ML-HSE06+SOC gives the interface of In0.125Ga0.875Sb with GaAs0.625Sb0.375, (001) orientation, at the in-plane lattice constant of In0.25Ga0.75As (remark: this method failed a lab check) a valence band offset of In0.125Ga0.875Sb with respect to GaAs0.625Sb0.375 of 0.65 eV.
ML-HSE06+SOC predicts that the interface of AlAs with In0.8125Al0.1875As0.0625P0.9375, (001) orientation, at the in-plane lattice constant of In0.235Ga0.765As (remark: this method failed a lab check) has a valence band offset of AlAs with respect to In0.8125Al0.1875As0.0625P0.9375 of 0.00 eV.
ML-HSE06+SOC gives the interface of Si with In0.125Al0.875P, (110) orientation, at the in-plane lattice constant of Si (remark: this method failed a lab check) a valence band offset of Si with respect to In0.125Al0.875P of 0.54 eV.
ML-HSE06+SOC gives the interface of In0.25Ga0.75As with InAs, (110) orientation, at the in-plane lattice constant of InP (remark: this method failed a lab check) a valence band offset of In0.25Ga0.75As with respect to InAs of -0.13 eV.